# Predictions of a model fitted to DFT

Ag3CuZn4 (P4/mmm) by ML-r2SCAN => interband part of Im ε(ω) at a photon energy of 1.25 eV 2.83
HfWO4 (Cmmm, #65) by ML-r²SCAN+rVV10 => interband part of Im ε(ω) at a photon energy of 1.25 eV 0.92
Al3Ru4In (Pmmm, #47) by ML-r2SCAN => interband part of Im ε(ω) at a photon energy of 1.25 eV 5.14
SrBi7Pt3Rh (P-3, #147) by ML-r²SCAN+rVV10 => interband part of Im ε(ω) at a photon energy of 1.25 eV 36.3
Nb10Zn8CoCu2Ni4 (I-4m2) by ML-r2SCAN => interband part of Im ε(ω) at a photon energy of 1.25 eV 40.8
Hf2Ag5Pt5 (C2/m, #12) by ML-r2SCAN => interband part of Im ε(ω) at a photon energy of 1.25 eV 28.7
YPt3H (P4mm, #99) by ML-r2SCAN => interband part of Im ε(ω) at a photon energy of 1.25 eV 32.0
Rh4CuGa5 (P4/mmm, #123) by ML-r2SCAN => interband part of Im ε(ω) at a photon energy of 1.25 eV 30.3
YMg4Ge (P-62m) by ML-r2SCAN => interband part of Im ε(ω) at a photon energy of 1.25 eV 36.1
ScPdC (P4_2/mmc, #131) by ML-r2SCAN => interband part of Im ε(ω) at a photon energy of 1.25 eV 13.9
Fe6ZrGe (P4/mmm) by ML-r2SCAN => interband part of Im ε(ω) at a photon energy of 1.25 eV 33.6
Al3ZnGa2Au3 (Pc, #7) by ML-r2SCAN => interband part of Im ε(ω) at a photon energy of 1.25 eV 24.8
CaFePt2Ga2 (Cmmm) by ML-r2SCAN => interband part of Im ε(ω) at a photon energy of 1.25 eV 29.7
La6PdPt5 (C2/m, #12) by ML-r2SCAN => interband part of Im ε(ω) at a photon energy of 1.25 eV 16.8
Pt3CrTe8 (C2/m, #12) by ML-r2SCAN => interband part of Im ε(ω) at a photon energy of 1.25 eV 30.9
HfV3Ni4B4 (Pmm2, #25) by ML-r2SCAN => interband part of Im ε(ω) at a photon energy of 1.25 eV 38.3
Ti4CuAu (I4mm, #107) by ML-r2SCAN => interband part of Im ε(ω) at a photon energy of 1.25 eV 34.4
Sr2Pd6P5 (I4/mmm) by ML-r2SCAN => interband part of Im ε(ω) at a photon energy of 1.25 eV 15.2
Ba5In4Rh4Au3 (I4/m, #87) by ML-r2SCAN => interband part of Im ε(ω) at a photon energy of 1.25 eV 22.0
PtMg2 (C2/m, #12) by ML-r2SCAN => interband part of Im ε(ω) at a photon energy of 1.25 eV 23.6
Y4Ag3Au (R-3m, #166) by ML-r2SCAN => interband part of Im ε(ω) at a photon energy of 1.25 eV 10.2
CaAgAu2Ga (I-4m2, #119) by ML-r2SCAN => interband part of Im ε(ω) at a photon energy of 1.25 eV 27.3
YMn3Rh4 (Im-3m) by ML-r2SCAN => interband part of Im ε(ω) at a photon energy of 1.25 eV 27.0
MgRu2Tm2 (P4/mbm) by ML-r2SCAN => interband part of Im ε(ω) at a photon energy of 1.25 eV 32.5